formula & symmetry & method & Drude plasma energy ħΩ_p [eV] \\
\hline
La-Mg-Ga-Sn compound La6MgGa2Sn21 & #164 & ML-r²SCAN & 3.78 \\